Surrogate-model predictions

1. 2H-moly disulfide [P63/mmc, #194], Sb-vacancy pair (Sb_Mo–V_Mo): ML-estimated HSE association energy for EF = Ev + Eg/2 (isolated defects minus complex) 0.01 eV
2. germanium (Ge), N-Cu pair (N_Ge–Cu_i): ML-HSE association energy for neutral defects (isolated defects minus complex) 1.48 eV
3. elemental silicon (Si), vacancy-N pair (V_Si–N_i): ML-HSE association energy for n-type limit, EF = Ec (isolated defects minus complex) 2.32 eV
4. red copper oxide (Cu2O) [Pn-3m, #224], Si-Mn pair (Si_O–Mn_i): ML-HSE association energy for Si_O[0] + Mn_i[+2] -> (Si_O–Mn_i)[+2] (isolated defects minus complex) 0.75 eV
5. aluminium nitride (AlN), C-C pair (C_Al–C_i): surrogate HSE association energy for C_Al[+1] + C_i[-2] -> (C_Al–C_i)[-1] (isolated defects minus complex) 4.89 eV
6. bixbyite scandium sesquioxide, Cu interstitial migration, singly positive: estimated r²SCAN migration barrier 0.78 eV
7. gallium mononitride (GaN), F-O pair (F_i–O_i): ML-predicted HSE association energy for neutral defects (isolated defects minus complex) 1.31 eV
8. Si2N2O [Cmc21], C on O's site next to interstitial Co: ML-estimated HSE (remark: shallow levels aren't counted) trap level Et − Ev (+1/0) 2.35 eV
9. alpha-quartz SiO2 [P3221], Sr on Si's site next to interstitial Na: estimated HSE association energy for neutral defects (isolated defects minus complex) 6.94 eV
10. HfO2 [Pca21], Ta on Hf's site next to W on Hf's site: estimated HSE association energy for Ta_Hf[+1] + W_Hf[+1] -> (Ta_Hf–W_Hf)[+2] (isolated defects minus complex) 0.05 eV
11. aluminium arsenide (AlAs), Ta-H pair (Ta_Al–H_i): surrogate HSE association energy for Ta_Al[+2] + H_i[+1] -> (Ta_Al–H_i)[+3] (isolated defects minus complex) -0.61 eV
12. HfZrO4 [Pc], Y on Hf's site next to interstitial Cr, an ordered alloy: ML-predicted HSE (remark: shallow levels aren't counted) trap level Et − Ev (+1/0) 3.06 eV
13. alpha-aluminum(III) oxide, Fe-Ge pair (Fe_Al–Ge_Al): ML-estimated HSE (remark: shallow levels aren't counted) trap level Et − Ev (+3/+2) 0.03 eV
14. m-zirconium(IV) oxide, S-K pair (S_O–K_i): ML-estimated HSE association energy for n-type limit, EF = Ec (isolated defects minus complex) 0.37 eV
15. 2H-tungsten(IV) sulfide [P63/mmc, #194], Cu-Na pair (Cu_i–Na_i): surrogate HSE (remark: shallow levels aren't counted) trap level Et − Ev (+2/+1) 0.85 eV
16. cubic yttrium sesquioxide [Ia-3, #206], P-Si pair (P_O–Si_Y): ML-predicted HSE association energy for P_O[+1] + Si_Y[+1] -> (P_O–Si_Y)[+2] (isolated defects minus complex) 1.76 eV